Approximate values: calculated results with some random noise added.

With exchange and correlation described by approximate DFT-HSE06, the migration barrier along [0 0 1] for In interstitial migration in rutile GeO2 (P42/mnm, +3 charge state) (remark: In r2SCAN a form with the displaced host atom further from the guest, or the host further rearranged, lies up to 0.5 eV below the lowest compact form) is about 0.3 eV.
Note that the approximate DFT-r2SCAN migration barrier in all three dimensions for In interstitial migration in garnet Y3Al5O12 (Ia-3d, +3 charge state) is about 1.78 eV.
For Fe interstitial migration in zinc-blende AlAs (F-43m, +1 charge state, unpaired electrons: 3), approximate DFT-HSE06 gives the migration barrier in all three dimensions as 0.41 eV.
For reference, the approximate DFT-r2SCAN migration barrier in all three dimensions for Au migration by the vacancy mechanism in W (Im-3m, bcc, on W's site, paired with a vacancy of W) is about 2.2 eV.
If approximate DFT-HSE06 is used for Ru interstitial migration in bulk 2H-WS2 (P63/mmc, neutral, unpaired electrons: 2), the resulting migration barrier in the (0 0 1) plane is 0.6 eV.
With approximate DFT-HSE06, the migration barrier in all three dimensions for Zr interstitial migration in fluorite-type CaF2 (Fm-3m, +2 charge state, unpaired electrons: 2) (remark: r2SCAN's barrier changed by -0.58 eV from the smaller supercell to the larger, so it may not be converged in the cell's size; The lowest form's or the saddle's largest moves, in the smaller cell and then in HSE06, add up to over 0.8 Å, so HSE06's value is less sure) is 3.3 eV.
Approximate DFT-r2SCAN | V_{Ir}-mediated Pt_{Ir} diffusion in fcc Ir (Fm-3m) | migration barrier in all three dimensions | 2.89 eV
For Ag interstitial migration in 3C-SiC (F-43m, +1 charge state), the migration barrier in all three dimensions at the approximate DFT-r2SCAN level of theory is about 0.67 eV.
[approximate DFT-HSE06] The migration barrier in the (0 0 1) plane for Cu interstitial migration in hexagonal BN (P63/mmc, +1 charge state) (remark: The lowest form's or the saddle's largest moves, in the smaller cell and then in HSE06, add up to over 0.8 Å, so HSE06's value is less sure) is about 0.4 eV.
In this work, the migration barrier in all three dimensions for As migration by the interstitial mechanism in In2O3 (Ia-3, bixbyite, charge +3) at the approximate DFT-HSE06 level is about 1.5 eV.
Entry for Cl migration by the vacancy mechanism in CdTe (F-43m, zinc-blende, on Te's site, paired with a vacancy of Te, charge +1) (remark: The lowest form's or the saddle's largest moves, in the smaller cell and then in HSE06, add up to over 0.8 Å, so HSE06's value is less sure): approximate DFT-HSE06 migration barrier in all three dimensions = 1.23 eV.
For the migration barrier in all three dimensions of Al interstitial migration in zinc-blende CdTe (F-43m, +1 charge state), approximate DFT-r2SCAN yields 0.78 eV.
We consider In interstitial migration in garnet Y3Al5O12 (Ia-3d, +3 charge state), for which the approximate DFT-r2SCAN migration barrier in all three dimensions is 1.10 eV.
